These calculated values have been blurred a little, so none is exact

approximate HSE06 hybrid DFT run on 4H-silicon carbide, pair made of phosphorus at the carbon position and chlorine at the carbon position (remark: Cl_C–P_C(+4) may not be converged) finished: (+4/+3) charge transition level above the VBM = 1.42 eV